Estimated by a model fitted to DFT

compound	theory	remark	W_sep [J/m²]
Pm-3n W(111) on P63/mmc LaSeF(0001)	ML-r2SCAN+rVV10	this method failed a lab check: work of separation	1.34
film of FeCo(110) on cubic La(111)	ML-r2SCAN+rVV10	-	3.39
P4/nmm TaMoN(001) on I4/mcm Mo5Si3(100)	ML-r2SCAN+rVV10	-	2.49
film of Ac(111) on Na3Sb(10-10)	ML-r2SCAN+rVV10	this method failed a lab check: work of separation	0.64
film of hexagonal Co(10-11) on GeSe(100)	ML-r2SCAN+rVV10	this method failed a lab check: work of separation	2.29
film of Yb(111) on MoSe2(0001)	ML-r2SCAN+rVV10	this method failed a lab check: work of separation	1.17
film of TiAl3(112) on HfSi(210)	ML-r2SCAN+rVV10	-	3.06
film of Nb4O5(100) on CeO2(110)	ML-r2SCAN+rVV10	this method failed a lab check: work of separation	2.71
film of MgCu2(111) on cubic CdS(100)	ML-r2SCAN+rVV10	this method failed a lab check: work of separation	1.96
P63/mmc Ho(10-10) on I4/mmm Ba3In2O6(001)	ML-r2SCAN+rVV10	this method failed a lab check: work of separation	2.19
Co(0001)/rock salt-type CaO(110) interface	ML-r2SCAN+rVV10	this method failed a lab check: a work of adhesion's change between two substrates	1.62
film of Cu3Al(001) on V(110)	ML-r2SCAN+rVV10	-	3.89
Fd-3m NdMg2(110) on Fm-3m Pb(110)	ML-r2SCAN+rVV10	-	1.62
film of Ni(111) on La2O2Se(0001)	ML-r2SCAN+rVV10	this method failed a lab check: work of separation	1.33
I-42m V3S(110) on F-43m ScAuSn(110)	ML-r2SCAN+rVV10	this method failed a lab check: work of separation	2.43
Ag(111) on Mo-ended Mo3Si(110) (A15 structure)	ML-r2SCAN+rVV10	this method has passed no lab check, and failed one on pairs that react	2.71
film of K(111) on MgB4(100)	ML-r2SCAN+rVV10	this method failed a lab check: work of separation	0.96
film of BaAg5(0001) on SrTl(110)	ML-r2SCAN+rVV10	-	1.55
film of LiF(100) on Rb2S(111)	ML-r2SCAN+rVV10	-	0.18
Al3Sc(111)/CuAl2-type Ta2B(101) interface	ML-r2SCAN+rVV10	this method has passed no lab check, and failed one on pairs that react	3.73
film of Ge(100) on Ca4Sb2O(001)	ML-r2SCAN+rVV10	-	0.88
Li(110)/Ti-terminated Mn5Si3-type Ti5Si3(10−11) interface	ML-r2SCAN+rVV10	this method has passed no lab check, and failed one on pairs that react	1.88
I4/mcm Nb5Si3(100) on P4/mmm FePt(001)	ML-r2SCAN+rVV10	-	4.62
P63/mmc Mo2GaC(0001) on Im-3m K(110)	ML-r2SCAN+rVV10	-	1.11
film of Zr3AlN(001) on Au2O3(100)	ML-r2SCAN+rVV10	this method failed a lab check: work of separation	6.6
film of Ti(0001) on Ni2Si(001)	ML-r2SCAN+rVV10	-	4.96
film of BaMoO3(110) on Pb3O4(100)	ML-r2SCAN+rVV10	this method failed a lab check: work of separation	2.23
film of Co2AlSi2(0001) on Si(100)	ML-r2SCAN+rVV10	this method failed a lab check: work of separation	2.24
film of Nb(100) on MgSe2(100)	ML-r2SCAN+rVV10	this method failed a lab check: work of separation	3.42
Ca(001)/rock salt-type KCl(110) interface	ML-r2SCAN+rVV10	this method failed a lab check: a work of adhesion's change between two substrates	0.48
film of InP(110) on CaZrO3(010)	ML-r2SCAN+rVV10	-	0.61
film of Pd(111) on GaSb(111)B	ML-r2SCAN+rVV10	this method failed a lab check: work of separation	2.98